Properties predicted by machine learning for possibly hypothetical materials:

We ran ML-r2SCAN+rVV10 on hexagonal YSi₂ (101̄0)/fcc Cu (100), lattice match 4 (remark: this method failed a lab check) and found that its work of separation (WoS) is 2.87 J/m2.
We ran ML-r2SCAN+rVV10 on hexagonal YSi₂ (101̄1)/t-HfO₂ (001) (remark: this method failed a lab check) and found that its work of separation (WoS) is 0.98 J/m2.
When tetragonal TaO₂ (100)/tetragonal HgI₂ (001) is calculated with ML-r2SCAN+rVV10 (remark: this method failed a lab check), the work of separation (WoS) is 0.29 J/m2.
We ran ML-r2SCAN+rVV10 on P6/mmm YSi2(10-10) on F-43m ZnSe(100), fit 2 (remark: this method failed a lab check) and found that its work of separation (WoS) is 0.95 J/m2.
We ran ML-r2SCAN+rVV10 on CrB-type NiB (010)/cubic Si (100) (remark: this method failed a lab check) and found that its work of separation (WoS) is 2.40 J/m2.
When P6/mmm TiB2(10-11) on R-3m BaGeF6(11-20) is calculated with ML-r2SCAN+rVV10 (remark: this method failed a lab check), the work of separation (WoS) is 0.50 J/m2.
We ran ML-r2SCAN+rVV10 on orthorhombic RuB₂ (110)/hexagonal InGaO₃ (0001) (remark: this method failed a lab check) and found that its work of separation (WoS) is 1.92 J/m2.
We ran ML-r2SCAN+rVV10 on TiSi₂ (010) (Cmcm)/tetragonal YSi₂ (001) (remark: this method failed a lab check) and found that its work of separation (WoS) is 2.71 J/m2.